Surrogate-model predictions

interface between Ta (110) and TaB (101); estimated r2SCAN+rVV10 (remark: this method has passed no lab check, and failed one on pairs that react); work of separation 4.84 J/m²
Fm-3m ZrN(100) on P6/mmm SrAg5(11-21); estimated r2SCAN+rVV10; work of separation 1.48 J/m²
tetragonal FePd (101) on tetragonal GeO2 (100); estimated r2SCAN+rVV10 (remark: this method failed a lab check: work of separation); work of separation 1.12 J/m²
monoclinic ScTaO4 (110) on SiO2 (001) [P4_12_12]; estimated r2SCAN+rVV10; work of separation 2.16 J/m²
tetragonal Ti5Si4 (001) on tetragonal SrNb4O6 (001); estimated r2SCAN+rVV10; work of separation 1.81 J/m²
orthorhombic Sr3SiO (001) on tetragonal AlInAs2 (112) [zincblende (110)]; estimated r2SCAN+rVV10; work of separation 1.22 J/m²
hexagonal Sr (10-11) on cubic Ti3InN (100); estimated r2SCAN+rVV10; work of separation 1.44 J/m²
Fm-3m NbN(100) on Cmcm Pd3S(110); estimated r2SCAN+rVV10; work of separation 1.88 J/m²
hexagonal MnBi (10-10) on orthorhombic BaPbO3 (001); estimated r2SCAN+rVV10 (remark: this method failed a lab check: work of separation); work of separation 2.59 J/m²
tetragonal MnAl (001) on cubic TiTc (100); estimated r2SCAN+rVV10; work of separation 5.02 J/m²
cubic LiZn (100) on tetragonal Ba2Nb5O9 (001); estimated r2SCAN+rVV10; work of separation 1.69 J/m²
R-3m Ba2NF(10-14) on F-43m CdS(110); estimated r2SCAN+rVV10; work of separation 0.92 J/m²
orthorhombic WTe2 (001) on tetragonal MoO2 (100); estimated r2SCAN+rVV10; work of separation 0.33 J/m²
cubic NdS (100) on tetragonal TiGa3 (001); estimated r2SCAN+rVV10; work of separation 1.47 J/m²
cubic AuZn (110) on orthorhombic Pd3Te2 (010); estimated r2SCAN+rVV10; work of separation 1.91 J/m²
orthorhombic YGe3 (010) on tetragonal Nb3B2 (100); estimated r2SCAN+rVV10; work of separation 3.74 J/m²